Estimates for ideal, clean interfaces

## P63/mmc YSF(0001) on Fm-3m CaF2(110)
ML-estimated r2SCAN+rVV10 results
ideal work of separation (W_sep): 1.26 J m⁻²

## hexagonal Ta5N6(0001)/cubic TiIr3(111)
ML-estimated r2SCAN+rVV10 results
ideal work of separation (W_sep): 3.46 J m⁻²